# Machine-learning estimates for known or invented materials

* InZr3N2 (0001) (P6_3/mmc): ML-r2SCAN meta-GGA r2SCAN-calculated hydrogen adsorption energy ΔE_H -1.5 eV